Surrogate-model predictions

According to ML-r²SCAN+rVV10, Pnma IrGe(001) on Pm-3m FeRh(110) has an interface separation energy of 3.17 J/m2.